These calculated values have been blurred a little, so none is exact

When a complex of substitutional Al on the In site and Al on the In sublattice at nearest-neighbour separation in bixbyite In2O3 is calculated with approximate HSE06, the binding energy at E_F = the conduction band's bottom is -0.14 eV. When a complex of La substituting for Zr and one C atom in place of a host O atom at nearest-neighbour separation in HfZrO4 (Pc) (an ordered alloy) is calculated with approximate HSE06, the binding energy, neutral complex from neutral partners is 3.05 eV. When As on Si's site next to interstitial F in 4H-SiC is calculated with approximate HSE06, the transition level above valence band (+2/0) is 0.48 eV. We ran approximate r2SCAN on N on interstitial sites in the -3 charge state in monoclinic ZrO2 (remark: The r2SCAN search in 96 sites also met a path whose top is at only about 1.2 eV) and found that its migration barrier (within the (1 0 0) plane) is 2.67 eV. When the interstitial Zr atom, q = +2 in AlN (P63mc) (wurtzite) is calculated with approximate HSE06, the migration energy (within the (0 0 1) plane) is 2.36 eV. When a complex of Nb at a site normally held by Hf and substitutional Sr on the Hf site at nearest-neighbour separation in monoclinic HfO2 (P21/c) is calculated with approximate HSE06, the fixed-charge binding energy (q = -3) is -0.27 eV. When the Cl_S-Nb_Mo pair in bulk 2H-MoS2 is calculated with approximate HSE06, the binding energy (Fermi level at the valence band's top) is 1.2 eV. We ran approximate HSE06 on the Ga_Ge-V_O complex in rutile GeO2 and found that its binding energy (positive if they attract) (between neutral defects) is 3.23 eV. When the nearest-neighbour configuration of F at an interstitial site and the Li-on-Zn substitution in crystalline InGaZnO4, with Ga and Zn ordered in rows is calculated with approximate HSE06 (remark: Li_Zn–F_i(0) can rearrange into a lower defect; Li_Zn–F_i can rearrange into a lower defect), the ε(0/-1) above the valence band maximum is 0.95 eV. We ran approximate HSE06 on a complex of In in place of one Ga atom and Zr in place of one Ga atom in β-Ga2O3 and found that its binding energy (positive if they attract) (Fermi level at mid-gap) is -0.16 eV. When the Ga_Cd-P_Te pair in zinc-blende CdTe is calculated with approximate HSE06, the charge-neutral pair binding energy is 2.22 eV. When Ca on Sn's site in rutile SnO2 is calculated with approximate HSE06, the ε(-1/-2) measured down from the conduction band edge is 1.62 eV. We ran approximate HSE06 on a complex of phosphorus at a silicon site and a silicon vacancy in beta-Si3N4 (P63/m) (remark: P_Si–v_Si can rearrange into a lower defect; v_Si can rearrange into a lower defect) and found that its binding energy (positive if they attract) (Fermi level at mid-gap) is 2.37 eV. We ran approximate HSE06 on an As_N substitution paired with a Mn_Ga substitution in wurtzite GaN (P63mc) and found that its pair binding energy at total charge +2 is 0.88 eV. We ran approximate HSE06 on the Ge_Y-O_i pair in cubic Y2O3 (remark: the host may rearrange around Ge_Y–O_i(+3)) and found that its binding energy (positive if they attract) (Ge_Y(+1) + O_i(+2) → Ge_Y–O_i(+3)) is 0.27 eV. We ran approximate r2SCAN on the +4 state of the interstitial Hf atom in tetragonal SrTiO3 and found that its kinetic barrier to long-range diffusion (in all three dimensions) is 3.57 eV. When a tellurium atom occupying a silicon site in diamond cubic Si is calculated with approximate HSE06, the location of ε(+1/0) above the valence band edge is 0.69 eV. We ran approximate r2SCAN on Pd migration by the interstitial mechanism in Y3Al5O12 (Ia-3d) (garnet, charge +2) and found that its diffusion barrier (in all three dimensions) is 0.78 eV. When a complex of Sr substituting for La and a missing La atom in rhombohedral LaAlO3 is calculated with approximate HSE06 (remark: Sr_La–v_La(+1) has rearranged away from the named sites; the host may rearrange around Sr_La–v_La(+1); a lower state of Sr_La–v_La(+1) may be missing), the pair binding energy at total charge +1 is 1.46 eV. When a Zr atom occupying a Sc site paired with a vacant Sc site in cubic Sc2O3 (Ia-3) is calculated with approximate HSE06, the stabilization energy of the pair in Zr_Sc(+1) + v_Sc(-3) → Zr_Sc–v_Sc(-2) is 0.86 eV. We ran approximate r2SCAN on B hopping via vacancies in GaP (F-43m) (zinc-blende, on Ga's site, paired with a vacancy of Ga, charge -3) (remark: The lowest form's or the saddle's largest moves, in the smaller cell and then in HSE06, add up to over 0.8 Å, so HSE06's value is less sure) and found that its long-range migration barrier (in all three dimensions) is 3.37 eV. When Al on Si's site next to Sn on Si's site in α-quartz SiO2 is calculated with approximate HSE06, the binding energy (positive if they attract) (Al_Si(+1) + Sn_Si(0) → Al_Si–Sn_Si(+1)) is -0.18 eV. When vacancy-assisted Cu on Zn sites (with V_Zn) [-2] in ZnTe (zinc-blende, unpaired electrons: 1) is calculated with approximate r2SCAN (remark: At the lowest form or the saddle a carrier is only weakly bound, and spreads over much of the supercell), the migration barrier (in all three dimensions) is 0.76 eV. When the Mg_Al substitutional defect paired with the O monovacancy at nearest-neighbour distance in α-Al2O3 is calculated with approximate HSE06, the defect-pair binding energy for Mg_Al(-1) + v_O(+1) → Mg_Al–v_O(0) is 1.12 eV. When a single H interstitial adjacent to N substituting for Se in zinc-blende ZnSe is calculated with approximate HSE06, the binding energy in the neutral charge state is 4.74 eV. When the Zn-on-In substitution directly beside P on the In sublattice in cubic InP (F-43m) is calculated with approximate HSE06, the binding energy (positive if they attract) (P_In(0) + Zn_In(-1) → P_In–Zn_In(-1)) is 0.11 eV. When Al_Ta–V_Ta pair in TaN (P-6m2) (WC-type) is calculated with approximate r2SCAN (remark: 2 of the search's elastic bands or relaxations gave no result, which could hide a lower path), the rate-limiting migration barrier (within the (0 0 1) plane) is 3.24 eV. When substitutional Ni on the Rh sublattice diffusing with a Rh vacancy in fcc Rh is calculated with approximate r2SCAN, the migration barrier (in all three dimensions) is 1.7 eV. When La substituting for Ca in fluorite CaF2 is calculated with approximate HSE06 (remark: the host may rearrange around La_Ca(-1)), the transition level above valence band (0/-1) is 8.86 eV. When the 1NN complex of substitutional N on the O site with the Ga_Mg substitutional defect in B1 MgO is calculated with approximate HSE06, the binding energy (Fermi level at mid-gap) is 1.13 eV. When a complex of a nitrogen atom occupying an arsenic site and tellurium substituting for arsenic in zinc-blende GaAs is calculated with approximate HSE06, the Fermi-level-dependent binding energy at the conduction band's bottom is -0.05 eV. We ran approximate HSE06 on O on Se's site next to a vacancy of W in 2H-WSe2 and found that its transition level above valence band (-2/-3) is 0.81 eV.